# Estimates from a network trained on simulations for materials that may not exist

tetragonal Ga₅As₄ (I4/m) by ML-DFT (r2SCAN) => hydrostatic bulk modulus 56 GPa